* cubic YSb(100) contact to trigonal CaMg2N2(0001): ML-r2SCAN+rVV10 with HSE06 band edges (remark: this method failed a lab check) electron barrier 2.30 eV
* orthorhombic Y3Ge5(001) contact to monoclinic Y2SiO5(10-1): ML-r2SCAN+rVV10 with HSE06 band edges (remark: this method failed a lab check) electron barrier 2.18 eV
* fcc Cu(100) contact to tetragonal LuVO4(100): ML-r2SCAN+rVV10 with HSE06 band edges (remark: this method failed a lab check) electron barrier 0.38 eV
* P213 CoSi(100) on P21/m Zn3Mo2O9(001): ML-r2SCAN+rVV10 with HSE06 band edges (remark: this method failed a lab check) electron barrier 1.52 eV